Source of all values: a machine-learned model estimating the named method's output, not calculations or measurements. Some random noise has been added.

Result for LaGe on Ge(110) with sulfur on the Ge sublattice at the interface (remark: an idealized interface), ML-estimated r²SCAN level, segregation energy (dopant energy at the best interface site minus that inside the semiconductor): -3.9 eV.
What does ML-estimated r²SCAN give for the interfacial dopant segregation energy of the niobium interstitial at the interface between CuAl and Si(111) (remark: an idealized interface)? -2.8 eV.
ML-estimated r²SCAN predicts the bulk-to-interface transfer energy (dopant energy at the best interface site minus that in the semiconductor) for substitutional carbon at the interface of TiNi (relaxed from COD 9010010) on SiGe(110) (remark: an idealized interface) to be -0.8 eV.
The ML-estimated r²SCAN result for the interface segregation energy of a substitutional beryllium atom where a-Y2O3 meets Si(001) (remark: an idealized interface; a learned potential made the glass) is -0.6 eV.
The ML-estimated r²SCAN value of the energy of segregation (dopant at the optimal interface site minus dopant in the semiconductor) for one tungsten atom in an interstitial position located at the SiGe(110)/Hf4CuSi4 boundary (remark: an idealized interface) is -2.4 eV.
Based on ML-estimated r²SCAN, the interface segregation energy (lowest-energy interface site minus semiconductor bulk site) for Zr3Si2 on Ge(111) with the lithium interstitial at the interface (remark: an idealized interface) is estimated at -0.6 eV.
Q: What is the ML-estimated r²SCAN segregation energy (best interface site versus semiconductor bulk, negative values favour pile-up) for AgZn (relaxed from COD 9008800) on Si(111) with substitutional phosphorus on the Si site at the interface (remark: an idealized interface)? A: -1.17 eV.
The entry for the beryllium-on-Si substitution at the interface that Si(001) forms with Li (remark: an idealized interface) records the ML-estimated r²SCAN segregation energy (dopant energy at the best interface site minus that inside the semiconductor) as about -2.51 eV.
